Machine-learning estimates, not calculations

Q: What does surrogate HSE06 give for the V_Hf-Be_i pair in o-HfO2 (Pca21)?
A: The energy released by the reaction v_Hf(0) + Be_i(+2) → v_Hf–Be_i(+2) is 1.84 eV.